1. amorphous Si75Zr25 oxynitride with 46% N: ML-r²SCAN with HSE06's shift (remark: a learned potential made the glass; this method failed a lab check) predicted E_Tauc 3.78 eV
2. ruthenium palladium boride RuPdB (space group P4/mbm): ML-r²SCAN, quasi-harmonic to first order r2SCAN-calculated average linear thermal expansivity at T = 300 K 8.8 ppm/°C
3. NiAl(110)/Al2O3(01−12) (corundum type) interface: ML-r²SCAN+rVV10 with HSE06 band edges barrier height ΦBn 3.91 eV
4. gallium bismuth antimonide Ga4BiSb3 (space group R3m): ML-r2SCAN meta-GGA incompressibility 50.1 GPa
5. ordered Ga0.75Al0.25P (space group I-42m), Ni_Ga center: an ML model of the study of a defect (r²SCAN, against HSE06's band edges) (remark: further charges may be stable) defect formation energy (DFE) with EF at the center of the band gap, under defect-favoring growth conditions 1.43 eV
6. CaTiO3–BiAlO3 heterointerface, pseudomorphic on NdGaO3(001): an ML model of a dielectric-dependent hybrid+SOC (remark: this method failed a lab check) electron barrier from CaTiO3 into BiAlO3 -0.49 eV
7. Sc3Si3Sn2H3O12 (212) (space group P-1): ML-r2SCAN meta-GGA surface energy per unit area 0.64 J m-2
8. rhombohedral SmAlO3: ML-r2SCAN meta-GGA G 124 GPa
9. intermetallic Pd2Ir2Cu (space group R-3m): ML-r2SCAN meta-GGA E_f 0.05 eV per atom
10. Pa-3 PtAs2(110) on P31c Si3N4(10-10): ML-r²SCAN+rVV10 (remark: this method failed a lab check) W_sep 1.77 J m-2
11. In0.8125Ga0.1875As0.875Sb0.125–In0.9375Al0.0625As0.5P0.5 heterointerface, pseudomorphic on InP(001): ML-HSE06+SOC (remark: this method failed a lab check) hole barrier from In0.8125Ga0.1875As0.875Sb0.125 into In0.9375Al0.0625As0.5P0.5 0.45 eV
12. C7H3ONF2 (space group P42/n): ML-r²SCAN+rVV10 valence-band hole effective mass 6.2 m₀
13. TiNb3SnB2 (space group P1), (10-1) surface: ML-RPBE RPBE adsorption energy of H -0.93 eV
14. Fe3Cu on an a-HfO2 substrate: ML-r2SCAN meta-GGA (remark: a learned potential made the glass) work of separation with slabs frozen at the interface geometry 1.75 J m-2
15. ScPt3 contact on Si(100), with segregated Er: ML-r2SCAN meta-GGA interfacial energy σ -0.56 J m-2
16. K2CrO4 (space group Pnma): ML-r2SCAN meta-GGA r2SCAN-calculated ε_inf 2.73
17. intermetallic V5BaAu2 (space group P2_1/m): ML-r2SCAN meta-GGA incompressibility 65 GPa
18. intermetallic La9NbAg3Ru2 (100) (space group C2/m): an ML model of the study of adsorption in HSE06 (starting from r²SCAN's structures) E_ads(F) from HSE06 -2.91 eV
19. Ti (space group P6_3/mmc), single lanthanum impurity atom: ML-r2SCAN meta-GGA heat of solution ΔH_sol from the pure element 1.86 eV
20. La10Al2Ga2Se23S2 (space group C2): ML-HSE06 hybrid DFT predicted electronic band gap 1.58 eV
21. Si3N4 (space group P31c), Ge_Si center: ML-HSE06 hybrid DFT (remark: further charges may be stable) trap level Et − Ev (0/+1) 0.19 eV
22. Lu2GeO5 (11-2) (space group P-1): ML-r2SCAN meta-GGA surface energy per unit area 1.09 J m-2
23. strontium aluminum oxide Sr3Al2O6 (space group R-3c): ML-PBE0 static relative permittivity 11.9
24. AlAg2Ir7Pt7Br54 (space group C222): ML-r²SCAN+rVV10 electron effective mass 3.1 m₀